Surrogate-model predictions

estimated HSE06 hybrid DFT predicts that a complex of substitutional Ga and a vanadium interstitial in silicon has a binding energy of the complex for Ga_Si′ + vanadium_i^•• → (Ga_Si-vanadium_i)^• (positive = bound) of 1.1 eV.

ML-estimated HSE06 gives Zr occupying one Hf site and Br substituting for O side by side in monoclinic HfO2 [P21/c] a binding energy (positive if they attract) (Fermi level at the host's own trapped hole's level) of 0.06 eV.

ML-HSE06 gives an extra, interstitial lithium atom beside tungsten in place of one zirconium atom in monoclinic ZrO2 a reaction energy gain for W_Zr(0) + Li_i(+1) → W_Zr–Li_i(+1) of 0.18 eV.

ML-predicted HSE06 gives an As atom occupying a N site paired with Y on the Ga site in wurtzite GaN a binding energy at E_F = the valence band's top of 0.01 eV.